These calculated values have been blurred a little, so none is exact

| Compound | Space group | Case | Theory | Transition level above valence band (0/-1) [eV] |
|---|---|---|---|---|
| monoclinic hafnium oxide | P2$_{1}$/c | vacancy–Nb complex (VO–NbHf) | approximate HSE06 | 5.13 |